Properties predicted by machine learning for known or invented materials (not first-principles results):

We ran ML-r2SCAN on the (101) facet of MgVRh4Ga2 [P4/mmm] and found that its surface formation energy is 2.07 J/m².